Surrogate-model predictions for known or invented materials:

PuIBrF (R3m, No. 160) was studied in ML-r2SCAN+rVV10 (remark: without LO-TO splitting), where its highest zone-center phonon frequency equals 279 cm-1.

SrLaSiBr (R3m) was studied in ML-DFT-r2SCAN (remark: without LO-TO splitting), where its highest zone-center phonon frequency equals 236 cm-1.

SrLaTiTaO4N2 (P1, No. 1) was studied in ML-DFT-r2SCAN (remark: without LO-TO splitting), where its highest zone-center phonon frequency equals 926 cm-1.

SbFeTe (Pbca) was studied in ML-DFT-r2SCAN (remark: without LO-TO splitting), where its highest zone-center phonon frequency equals 254 cm-1.

In2GaAsSe4 (F222, No. 22) was studied in ML-r2SCAN+rVV10 (remark: without LO-TO splitting), where its highest zone-center phonon frequency equals 270 cm-1.

SbTe3As8S12 (Pmma, No. 51) was studied in ML-r2SCAN+rVV10 (remark: without LO-TO splitting), where its highest zone-center phonon frequency equals 370 cm-1.

ScO(OH)2 (Pbam) was studied in ML-r2SCAN+U+rVV10 (remark: without LO-TO splitting), where its highest zone-center phonon frequency equals 3775 cm-1.

Within ML-DFT-r2SCAN, Ta2SbO7 (P2_1, No. 4) (remark: without LO-TO splitting) is found to have a highest zone-center phonon frequency of 928 cm-1.

Within ML-DFT-r2SCAN, YCuSi3 (P2/m, No. 10) (remark: without LO-TO splitting) is found to have a highest zone-center phonon frequency of 461 cm-1.

Within ML-DFT-r2SCAN, ZnSeO4 (Cmcm, No. 63) (remark: without LO-TO splitting) is found to have a highest zone-center phonon frequency of 935 cm-1.

Within ML-r2SCAN+rVV10, V2Sn3F8 (C2/c, No. 15) (remark: without LO-TO splitting) is found to have a highest zone-center phonon frequency of 447 cm-1.

Sr5V4O15 (P-3m1) was studied in ML-r2SCANh (remark: without LO-TO splitting), where its highest zone-center phonon frequency equals 948 cm-1.

Cs3In2F9 (P6_3/mmc, No. 194) was studied in ML-DFT-r2SCAN (remark: without LO-TO splitting), where its highest zone-center phonon frequency equals 540 cm-1.

Within ML-DFT-r2SCAN, ScTi2AlC (R-3m, No. 166) (remark: without LO-TO splitting) is found to have a highest zone-center phonon frequency of 619 cm-1.

Within ML-HSEsol, RbPbTiTaS6 (P2_1/m, No. 11) (remark: without LO-TO splitting) is found to have a highest zone-center phonon frequency of 427 cm-1.

KCdAlP2 (P2/m, No. 10) was studied in ML-DFT-r2SCAN (remark: without LO-TO splitting), where its highest zone-center phonon frequency equals 400 cm-1.

Mg8Fe2Co6Bi2O25 (P-1, No. 2) was studied in ML-r2SCAN+U (remark: without LO-TO splitting), where its highest zone-center phonon frequency equals 680 cm-1.

Within ML-r2SCAN+rVV10, BeZnP4 (P4_3, No. 78) (remark: without LO-TO splitting) is found to have a highest zone-center phonon frequency of 586 cm-1.

SrHF (P-43m, No. 215) was studied in ML-r2SCAN+rVV10 (remark: without LO-TO splitting), where its highest zone-center phonon frequency equals 792 cm-1.

SrCu2NbS4 (Pmm2, No. 25) was studied in ML-DFT-r2SCAN (remark: without LO-TO splitting), where its highest zone-center phonon frequency equals 402 cm-1.

Zr7Sc7Mn3Se4S14 (I-4m2) was studied in ML-r2SCAN+rVV10 (remark: without LO-TO splitting), where its highest zone-center phonon frequency equals 371 cm-1.

Within ML-DFT-r2SCAN, SrAlSiN3 (P21) (remark: without LO-TO splitting) is found to have a highest zone-center phonon frequency of 952 cm-1.

Within ML-DFT-r2SCAN, Ca4HfF12 (Cmme, No. 67) (remark: without LO-TO splitting) is found to have a highest zone-center phonon frequency of 534 cm-1.

Within ML-DFT-r2SCAN, CdScO(AsO4) (C2/c) (remark: without LO-TO splitting) is found to have a highest zone-center phonon frequency of 866 cm-1.